Surrogate-model predictions

ML-predicted r²SCAN+rVV10 run on NbC (100) covered by Nb (100) finished: interfacial work of separation = 4.77 J/m2